Values estimated by a neural network for materials that may not exist.

BaSm2NiO5 (space group P4/mbm), Ba vacancy, in the growth that favours it most by ML-r2SCAN with HSE06 band edges (remark: further charges may be stable) => E$_{form}$ (E$_{F}$ at midgap) 0.21 eV
LaZn(110) [Pm$\bar{3}$m] on a CaZnF$_{4}$(101) [I4$_{1}$/a] substrate, coincidence cell 2 by ML-r2SCAN+rVV10 with HSE06 band edges (remark: this method failed a lab check) => n-type Schottky barrier 0.89 eV
Cd2In2O5 (space group Ima2) by ML-r2SCAN => bulk modulus 134 GPa
SrAgScSe$_{2}$S (space group Cmcm) by ML-r2SCAN => predicted E$_{g}$ 1.32 eV
Zr(0001) coating on rock salt-type TaN(110) by ML-r2SCAN+rVV10 (remark: this method failed a lab check) => interface separation energy 4.44 J m-2
NiAl(110) coating on NaF(001) by ML-r2SCAN+rVV10 with HSE06 band edges => n-type Schottky barrier 3.32 eV
BeV$_{2}$O$_{6}$ (space group I4$_{1}$/acd) by ML-DD-RSH-CAM with spin-orbit coupling => predicted E$_{g}$ 6.23 eV
Ba3ZnO4 (space group P4/mmm) by ML-HSE06 => ε$_{inf}$ 3.85
V$_{3}$CrC$_{2}$O$_{4}$F$_{12}$ (space group Cm) by ML-r2SCAN+rVV10 => modulus of elasticity in shear 24.8 GPa
Mg$_{3}$Rh$_{2}$PdGa$_{3}$ (space group P$\bar{1}$) by ML-r2SCAN => formation enthalpy -0.58 eV/atom
Tl$_{3}$Ce$_{2}$PuS$_{6}$ (space group C2/m) by ML-r2SCAN+rVV10 => predicted E$_{g}$ 0.60 eV
amorphous ZrO$_{2}$ covered by crystalline V$_{3}$OsC$_{4}$ by ML-r2SCAN (remark: a learned potential made the glass; this method failed a lab check) => EWF 4.36 eV
Hf$_{5}$Si$_{3}$ contact on AlSb(110) by ML-r2SCAN with HSE06 band edges (remark: this method failed a lab check) => n-type Schottky barrier 0.84 eV
GdZr$_{6}$WO$_{16}$(213) slab (space group I$\bar{4}$m2), from the bulk band edges by ML-r2SCAN => ionization potential (IP) 4.65 eV
Ag$_{2}$BiCSe$_{4}$ (space group Pmn2$_{1}$) by ML-r2SCAN+rVV10 => plasma frequency ω$_{p}$ 2.40 eV
amorphous Co$_{58}$Y$_{21}$Zr$_{21}$ by ML-r2SCAN (remark: a learned potential made the glass) => ΔE$_{f}$ -0.02 eV/atom